Learned estimates of DFT results for possibly hypothetical materials (not first-principles results):

ML-PBEsol+U predicts that W3Mo2Ca2Sr3O20 in Pbcm has an ion-clamped dielectric constant of 3.68. ML-hybrid DFT (HSE06) gives Lu16O15Se8S in Cm an ion-clamped dielectric constant of 5.21. ML-r2SCAN+U and HSE06 predicts that Ti8SrO16 in P-1 has an ion-clamped dielectric constant of 5.28. ML-r2SCANh gives Bi2SrAs2O in Pmn2_1 an ion-clamped dielectric constant of 14.0. ML-DFT (r2SCAN) predicts that Ni2TiGeO6 in R3m has an electronic contribution to the dielectric constant from r2SCAN of 5.19. ML-r2SCAN and r2SCAN+rVV10 gives Na4Ge2Se5 in P-1 an ion-clamped dielectric constant of 5.13. ML-hybrid DFT (HSE06) gives BaYAgTe3 in P21/m an ion-clamped dielectric constant of 7.20. ML-r2SCAN+rVV10 and HSE06 predicts that Ge16H14FeN6S4 in P-1 has an ion-clamped dielectric constant of 5.94.